Estimates from a network trained on simulations for known or invented materials (not calculations).

Formula, Space group, System, Theory, Remark, Result
non-crystalline 36Al₂O₃–45.6HfO₂–11Sc₂O₃–7.4SiO₂ (mol%), -, -, ML-r2SCAN, a learned potential made the glass, εs 13.1
Rb4Th2(Ge2Se6)3, P2/m, "Sb on Se's site, in the growth that favours it most", ML-r2SCAN+rVV10 with HSE06 band edges, further charges may be stable, E_form (EF at midgap) 1.64 eV
non-crystalline P₂₄Si₈S₆₈, -, -, ML-r2SCAN+rVV10, a learned potential made the glass, Young's modulus of elasticity 12.3 GPa
orthorhombic NiSi(001)/trigonal BaMg₂Bi₂(0001) contact, -, -, ML-r2SCAN+rVV10 with HSE06 band edges, this method failed a lab check, electron injection barrier 0.41 eV